Task: estimate the ML-r2SCAN+rVV10 result for SrF₂(110) with a Co(0001) overlayer (remark: this method failed a lab check).
Answer: work of separation 0.5 J/m²

Task: estimate the ML-r2SCAN+rVV10 result for ReB₂(101̄0) with a Be(0001) overlayer (remark: this method failed a lab check).
Answer: work of separation 4.2 J/m²

Q: What does ML-r2SCAN+rVV10 give for ZnO(101̄0) with a Pb(111) overlayer (remark: this method failed a lab check)?
A: The work of separation is 0.8 J/m².

Task: estimate the ML-r2SCAN+rVV10 result for ReB₂(101̄0) with a CuAu(101) overlayer (remark: this method failed a lab check).
Answer: work of separation 3.4 J/m²